Estimates from a network trained on simulations for materials that may not exist:

ML-r2SCAN with HSE06 band edges run on Mo8P5 contact on Ge(110) (remark: this method failed a lab check) finished: electron barrier = 0.59 eV
ML-r2SCAN with HSE06 band edges run on Ti2Cu3 contact on Si(111), with Te segregated at the interface (remark: this method failed a lab check) finished: electron barrier = 0.24 eV